Neural-network predictions for materials that may not exist:

Q: What does ML-r2SCAN give for ZnZr/amorphous silica (remark: a learned potential made the glass; this method failed a lab check)?
A: The effective work function is 3.88 eV.